Task: estimate the ML-r2SCAN with HSE06 band edges result for Cu-site Zn (Zn_Cu) in CuIn2PS2 (space group I-4m2, tetragonal) (remark: further charges may be stable).
Answer: (+/0) defect level above the top of the valence band 0.94 eV

Task: estimate the ML-r2SCAN+rVV10 result for amorphous Si0.75Al0.17Zr0.08O0.49N0.95 (remark: a learned potential made the glass).
Answer: per-atom formation energy -1.74 eV/atom

Task: estimate the ML-r2SCAN+rVV10 result for 1L α-In2Se3 (tetrahedral In down) supported on RuO2(110).
Answer: unrelaxed work of adhesion 0.40 J m-2

Task: estimate the ML-r2SCAN+rVV10 result for Eu2CdTl (space group Fm-3m).
Answer: incompressibility 37.4 GPa